Rough figures, taken from calculations and perturbed at random

Q: What does approximate DFT-HSE06 give for Ge on the Ga site complexed with S on the O site in beta-Ga2O3 (C2/m)?
A: The pairing energy (positive means attraction) for Ge(Ga)⁺ + S(O)⁰ -> (Ge(Ga)–S(O))⁺ is 0.2 eV.

Task: estimate the approximate DFT-HSE06 result for Sn on the Ga site complexed with Sn on the Ga site in wurtzite GaN.
Answer: pairing energy (positive means attraction) for Sn(Ga)⁺ + Sn(Ga)⁺ + e⁻ -> (Sn(Ga)–Sn(Ga))⁺ -0.2 eV